We study Re2La, whose ML-estimated shear modulus is 33.3 GPa. Ba3N2 exhibits an ML-estimated shear modulus of 12.1 GPa. Inset: SbAl20Co2; ML-estimated modulus of rigidity = 41.1 gigapascals.